Approximate values: calculated results with some random noise added.

With exchange and correlation described by approximate r2SCAN+rVV10, the work of separation for Fd-3m ZrMo2(110) on P4/mmm TaRu(101) is 4.59 J/m².
[approximate HSE06] The transition level below conduction band (+2/+1) for a defect pair of a Hf dopant on an In site and a native O interstitial in bixbyite indium oxide (Ia-3, #206) is 2.0 eV.
[approximate r²SCAN] The upper bound on the migration barrier (in all three dimensions) for Cl diffusing interstitially in GaN (gallium nitride) (q=-1) is about 1.42 eV.
Note that the approximate r²SCAN transition level above valence band (-1/-2) for a defect pair of an O dopant on a F site and a vacant Ca site in alpha-calcium fluoride (remark: the host may rearrange around O_F–v_Ca(-1); O_F–v_Ca can rearrange into a lower defect) is about 2.53 eV.
The predicted migration barrier (along [1 0 0]) for P diffusing interstitially in ordered Hf<sub>0.5</sub>Zr<sub>0.5</sub>O<sub>2</sub> (Pc, #7, ordered ferroelectric, q=+5) (remark: r2SCAN's barrier changed by -0.33 eV from the smaller supercell to the larger, so it may not be converged in the cell's size), using approximate HSE06, is 1.48 eV.
At the approximate PBE0 level, the transition level above valence band (-2/-3) for Al on Zr's site next to Si on Hf's site in HfZrO4 (Pc, an ordered alloy) (remark: some electrons of Al_Zr–Si_Hf(-2) may be the host's own; some electrons of Al_Zr–Si_Hf(-3) may be the host's own) is 5.92 eV.
For a defect pair of a Mn dopant on a Ga site and Be in an interstitial position in GaN (gallium nitride), the transition level below conduction band (+3/+2) at the approximate HSE06 level of theory is 3.50 eV.
